{"formula": "PtAu/HfO2 stack", "xc": "ML-DFT-r2SCAN", "remark": "a learned potential made the glass; this method failed a lab check", "Φ_m,eff [eV]": 5.06}
{"formula": "Ni3Ir/ZrO2 stack", "xc": "ML-DFT-r2SCAN", "remark": "a learned potential made the glass; this method failed a lab check", "Φ_m,eff [eV]": 4.46}
{"formula": "ZnTa/SiO2 stack", "xc": "ML-DFT-r2SCAN", "remark": "a learned potential made the glass; this method failed a lab check", "Φ_m,eff [eV]": 4.02}
{"formula": "AlGa on amorphous SiO2", "xc": "ML-DFT-r2SCAN", "remark": "a learned potential made the glass; this method failed a lab check", "Φ_m,eff [eV]": 4.06}
{"formula": "CaSc/HfO2 stack, interfacial oxygen 4.5 nm⁻²", "xc": "ML-DFT-r2SCAN", "remark": "a learned potential made the glass; this method failed a lab check", "Φ_m,eff [eV]": 3.29}
{"formula": "Ru3Hf/HfSiO4 stack", "xc": "ML-DFT-r2SCAN", "remark": "a learned potential made the glass; this method failed a lab check", "Φ_m,eff [eV]": 4.35}
{"formula": "Mo3Ca/HfO2 stack, interfacial oxygen 4.5 nm⁻²", "xc": "ML-DFT-r2SCAN", "remark": "a learned potential made the glass; this method failed a lab check", "Φ_m,eff [eV]": 3.40}
{"formula": "crystalline MoScN2/ZrO2 stack", "xc": "ML-DFT-r2SCAN", "remark": "a learned potential made the glass; this method failed a lab check", "Φ_m,eff [eV]": 3.66}
{"formula": "Mo3Ba/HfSiO4 stack", "xc": "ML-DFT-r2SCAN", "remark": "a learned potential made the glass; this method failed a lab check", "Φ_m,eff [eV]": 3.64}
{"formula": "largely disordered HfNi/SiO2 stack", "xc": "ML-DFT-r2SCAN", "remark": "a learned potential made the glass; this method failed a lab check", "Φ_m,eff [eV]": 3.64}
{"formula": "crystalline Ta3MoN4 on amorphous Al2O3 with 7 O/nm² between them", "xc": "ML-DFT-r2SCAN", "remark": "a learned potential made the glass; this method failed a lab check", "Φ_m,eff [eV]": 5.76}
{"formula": "crystalline Ru3AlC4/ZrO2 stack, interfacial oxygen 2 nm⁻²", "xc": "ML-DFT-r2SCAN", "remark": "a learned potential made the glass; this method failed a lab check", "Φ_m,eff [eV]": 3.99}
{"formula": "crystalline MoZrC2/Al2O3 stack", "xc": "ML-DFT-r2SCAN", "remark": "a learned potential made the glass; this method failed a lab check", "Φ_m,eff [eV]": 3.96}
{"formula": "Ta3Mg/Al2O3 stack", "xc": "ML-DFT-r2SCAN", "remark": "a learned potential made the glass; this method failed a lab check", "Φ_m,eff [eV]": 3.45}
{"formula": "crystalline Ru3Sc/HfO2 stack, interfacial oxygen 2 nm⁻²", "xc": "ML-DFT-r2SCAN", "remark": "a learned potential made the glass; this method failed a lab check", "Φ_m,eff [eV]": 4.15}
{"formula": "crystalline NbVC2/ZrO2 stack", "xc": "ML-DFT-r2SCAN", "remark": "a learned potential made the glass; this method failed a lab check", "Φ_m,eff [eV]": 4.17}